Machine-learning estimates, not calculations

## hafnon (HfSiO4), nearest-neighbour pair of Zr on the Si sublattice and Br at a site normally held by O
estimated HSE06 results
pair binding energy (Br_O(-1) + Zr_Si(-1) → Br_O–Zr_Si(-2)): 0.67 eV

## monoclinic HfO2 [P21/c], interstitial F beside substitutional Mo on the Hf sublattice
estimated HSE06 results
binding energy (positive if they attract) (Mo_Hf(+2) + F_i(0) → Mo_Hf–F_i(+2)): -0.16 eV

## 4H-SiC [P63mc], nearest-neighbor pair of F in place of one C atom and Cl in place of one C atom
ML-HSE06 results
binding energy (positive if they attract) (Fermi level at the conduction band's bottom): 1.69 eV

## diamond, nearest-neighbour pair of an interstitial N atom and Al at a site normally held by C
estimated HSE06 results
binding energy in the neutral charge state: 3 eV

## wurtzite GaN [P63mc], K on Ga's site next to Si on Ga's site
estimated HSE06 results
binding energy of the pair in charge state +1: 0.67 eV

## CuAu-I ordered InGaAs2 [P-4m2], substitutional Zn on the In sublattice next to an As atom at an interstitial site, an ordered alloy
ML-estimated HSE06 results
energy lowering upon pairing, Zn_In(-1) + As_i(+1) → Zn_In–As_i(0): 0.74 eV

## alpha-Al2O3 [R-3c], first-neighbour pair formed by one Te atom in place of a host O atom and the Hf_Al substitutional defect
ML-estimated HSE06 results
binding energy (positive if they attract) (between neutral defects): 0.63 eV

## monoclinic Ga2O3, nearest-neighbour pair of the I-on-O substitution and the Zn-on-Ga substitution
estimated HSE06 results
neutral complex dissociation energy: 4.15 eV

## α-quartz SiO2, C at a site normally held by O as a nearest neighbour of Li substituting for Si
ML-predicted HSE06 results
binding energy for all-neutral constituents: 6.4 eV

## wurtzite AlN, single Si atom replacing N and a single Fe atom replacing Al side by side
ML-HSE06 results
fixed-charge binding energy (q = -2): -0.04 eV

## bixbyite In2O3 [Ia-3], Ca on In's site next to Cu on In's site
estimated HSE06 results
binding energy of the 0 complex: 0.85 eV

## zinc-blende GaP [F-43m], S replacing a P atom paired with a vacancy on the P site
ML-estimated HSE06 results
stabilization energy of the pair in S_P(+1) + v_P(-2) → S_P–v_P(-1): 0.97 eV

## alpha-SnO [P4/nmm], substitutional Ti on the Sn sublattice beside Ti in place of one Sn atom
surrogate HSE06 results
binding energy for E_F pinned at the conduction band's bottom: -0.01 eV

## bixbyite Y2O3, one Li atom in an interstitial position paired with the Sn_Y substitutional defect at nearest-neighbour distance
ML-estimated HSE06 results
fixed-charge binding energy for Sn_Y(-2) + Li_i(0) → Sn_Y–Li_i(-2): 1.21 eV

## zinc-blende SiGe, N on Ge's site next to interstitial O, an ordered alloy
ML-estimated HSE06 results
binding energy with pair and constituents neutral: 0.88 eV